Calculated results with some random noise added

When Ba on Hf's site next to Nb on Hf's site in monoclinic HfO2 (P21/c) is calculated with approximate HSE06, the complex binding energy with E_F at the conduction band's bottom is -0.18 eV.
We ran approximate HSE06 on Nb on Zr's site next to a vacancy of Zr in monoclinic ZrO2 (P21/c) (remark: the host may rearrange around Nb_Zr–v_Zr(0); the host may rearrange around v_Zr(0); v_Zr can rearrange into a lower defect) and found that its binding energy of the neutral pair is 2.29 eV.
When a nearest-neighbor pair of Ge replacing a Si atom and an As_Si substitution in low quartz (SiO2) is calculated with approximate HSE06, the neutral complex dissociation energy is -0.55 eV.